Machine-learning estimates, not calculations

Er(10-10) on top of ErMg(100) by ML-r²SCAN+rVV10 → work of separation 2.23 J/m^2
BaAg$_{5}$(0001) on top of Ti$_{3}$Ge(101) by ML-r²SCAN+rVV10 → work of separation 2.24 J/m^2